Surrogate-model predictions for possibly hypothetical materials (not simulated directly):

When a-Se0.55Te0.27In0.18 is calculated with ML-r2SCAN+rVV10 (remark: a learned potential made the glass), the E is 22.7 GPa. When a-Si0.66Ti0.18B0.16O1.92 is calculated with ML-r2SCAN+rVV10 (remark: a learned potential made the glass), the E is 55 GPa. When a-Al0.39Si0.32S0.29 is calculated with ML-r2SCAN+rVV10 (remark: a learned potential made the glass), the E is 79 GPa. We ran ML-r2SCAN+rVV10 on amorphous Ge11As5Sb5Te79 (remark: a learned potential made the glass) and found that its E is 19.5 GPa. When a-Nb0.64Ta0.36Ox is calculated with ML-r2SCAN+rVV10 (remark: a learned potential made the glass), the E is 72 GPa. When a-B0.37Nb0.36Ti0.27O1.99 is calculated with ML-r2SCAN+rVV10 (remark: a learned potential made the glass), the E is 69 GPa. When amorphous Sn83In12Zr5 oxide is calculated with ML-r2SCAN+rVV10 (remark: a learned potential made the glass), the E is 127 GPa. When a-Si0.45Al0.3Zn0.14Ti0.11O1.71 is calculated with ML-r2SCAN+rVV10 (remark: a learned potential made the glass), the E is 85 GPa. When a-Se0.85S0.09P0.06 is calculated with ML-r2SCAN+rVV10 (remark: a learned potential made the glass), the E is 11.6 GPa. When a-Si0.67Y0.14P0.13Ca0.06O1.94 is calculated with ML-r2SCAN+rVV10 (remark: a learned potential made the glass), the E is 66 GPa. When a-Se0.57Ni0.25Te0.18 is calculated with ML-r2SCAN+rVV10 (remark: a learned potential made the glass), the E is 23.6 GPa. We ran ML-r2SCAN+rVV10 on amorphous phosphorus aluminum scandium oxynitride (P0.85Al0.1Sc0.05O0.94N0.94) (remark: a learned potential made the glass) and found that its E is 134 GPa. When a-Si0.75Hf0.13Al0.12O1.94 is calculated with ML-r2SCAN+rVV10 (remark: a learned potential made the glass), the E is 73 GPa. When amorphous Fe78P18W4 is calculated with ML-r2SCAN (remark: a learned potential made the glass; the modulus is about 15% above a fully relaxed glass's), the E is 151 GPa. When non-crystalline Nb₁₂.₈₅Ge₁₀.₆₆Ti₆.₉Al₀.₉₄O₆₈.₆₅ is calculated with ML-r2SCAN+rVV10 (remark: a learned potential made the glass), the E is 69 GPa. When Fe0.74W0.18B0.08 metallic glass is calculated with ML-r2SCAN (remark: a learned potential made the glass; the modulus is about 15% above a fully relaxed glass's), the E is 165 GPa. We ran ML-r2SCAN+rVV10 on amorphous Si0.51Y0.44B0.05O1.755 (remark: a learned potential made the glass) and found that its E is 88 GPa. We ran ML-r2SCAN+rVV10 on a-Si0.46Ba0.33P0.13Ge0.08O1.74 (remark: a learned potential made the glass) and found that its E is 49.4 GPa. We ran ML-r2SCAN+rVV10 on a-Zr0.46Al0.34La0.2O1.73 (remark: a learned potential made the glass) and found that its E is 122 GPa. When Ir0.76Ga0.16Zr0.08 metallic glass is calculated with ML-r2SCAN (remark: a learned potential made the glass; the modulus is about 15% above a fully relaxed glass's), the E is 159 GPa. When a-N0.63Hf0.29H0.08 (ρ = 2.595 g/cm³) is calculated with ML-r2SCAN+rVV10 (remark: a learned potential made the glass), the E is 212 GPa. When a-Te0.63Se0.29Ge0.08 is calculated with ML-r2SCAN+rVV10 (remark: a learned potential made the glass), the E is 17.7 GPa. We ran ML-r2SCAN+rVV10 on a-La0.83Sr0.17Ox (remark: a learned potential made the glass) and found that its E is 69 GPa. When amorphous aluminum magnesium oxynitride (Al0.75Mg0.25O0.853N0.348) is calculated with ML-r2SCAN+rVV10 (remark: a learned potential made the glass), the E is 165 GPa.